Approximate values: calculated results with some random noise added.

Checked the approximate DFT-r2SCAN migration barrier (in all three dimensions) for Va_In-mediated Be_In diffusion in InP (net charge -4) (remark: The guest and the vacancy have formal charges of one sign, so they may repel, and be kept together only by the definition) and got 1.9 eV.
For Sn substituting for Ge or Si at the Ge/Si(111) heterointerface (2D concentration of 1.95×10¹⁴ atoms per cm²), we find the approximate DFT-HSE06 energy relative to the main interface site (in place of Si, in the third atomic layer of Si) to be about 0.0 eV.
We consider R-3m SnSb2Te4(0001) on P41212 TeO2(110), for which the approximate r2SCAN+rVV10 work of separation is 0.02 J/m².
Checked the approximate DFT-HSE06 migration barrier (within the (0 0 1) plane) for diffusion of interstitial Hf in rutile GeO2 (P42/mnm, No. 136, doubly positive) (remark: At the lowest form or the saddle a carrier is only weakly bound, and spreads over much of the supercell) and got 3.27 eV.
When N on O's site next to interstitial Cu in α-Al2O3 (R-3c) is treated with approximate DFT-HSE06, the transition level above valence band (+2/+1) is about 1.67 eV.
With exchange and correlation described by approximate r2SCAN with hybrid band edges, the hole barrier for amorphous Ge0.9Mg0.1O1.9 on Ga2AsP (remark: a learned potential made the glass; this method failed its lab check) is 4.08 eV.
Our approximate r2SCAN (Ansatz, unrelaxed) estimate of the segregation energy from the bulk for Si0.5Ge0.5 contacted by amorphous Ti0.33(Si,Ge)0.67 (sample 1) with C in place of Ge at site 3 of plane 2 (neighboring atoms: 1 Ge, 3 Si) is 0.24 eV.
